Machine-learning estimates, not calculations

## film of PtTe$_{2}$(0001) on ScCl$_{3}$(0001)
surrogate r²SCAN+rVV10 results
remark: this method failed a lab check: work of separation
ideal work of separation: 0.2 J/m2

## film of Ag(100) on Ag$_{2}$F(10-10)
surrogate r²SCAN+rVV10 results
ideal work of separation: 1.7 J/m2

## C2 Ni5Ge3(100) on P4/nmm TaMoN(001)
surrogate r²SCAN+rVV10 results
ideal work of separation: 2.1 J/m2

## film of cubic GeTe(100) on PbS(100)
surrogate r²SCAN+rVV10 results
ideal work of separation: 0.7 J/m2

## film of CaO(100) on BaGeF$_{6}$(11-20)
surrogate r²SCAN+rVV10 results
ideal work of separation: 0.5 J/m2

## Pnnm CuSe2(010) on P41212 SiO2(001)
surrogate r²SCAN+rVV10 results
remark: this method failed a lab check: work of separation
ideal work of separation: 0.7 J/m2

## P63/mmc Ta3AlC2(0001) on I4/mcm Hf2Si(101)
surrogate r²SCAN+rVV10 results
ideal work of separation: 4.5 J/m2

## film of Rb$_{2}$HgO$_{2}$(001) on LaYO$_{3}$(100)
surrogate r²SCAN+rVV10 results
ideal work of separation: 0.3 J/m2